Crystal	Space group	Theory	ε_2^inter(5 eV)
HfTa2Ga2	P4/mbm	ML-DFT-r2SCAN	10.3
V3SiPd2	P6_3/mmc	ML-DFT-r2SCAN	8.5
Y3PdAg3Si2	P-62m	ML-DFT-r2SCAN	7.18
Zr3Sc11Mo4	P-6m2	ML-DFT-r2SCAN	6.80
LaMg2Zn	Immm	ML-DFT-r2SCAN	4.91
La6IrS5	C2/m	ML-DFT-r2SCAN	6.28
Zr7Sc3Sb6P2Ir2	P-3m1	ML-DFT-r2SCAN	10.3
Ni8Ge2As	Immm	ML-DFT-r2SCAN	7.94
Ba2Pt3Zn4Al	C2/m	ML-DFT-r2SCAN	4.63
Y3Ir4Zn4	Immm	ML-DFT-r2SCAN	5.86
Bi2Ni4InGe3	P-4m2	ML-DFT-r2SCAN	8.7
La2Sr2Ga	P4/mbm	ML-DFT-r2SCAN	3.46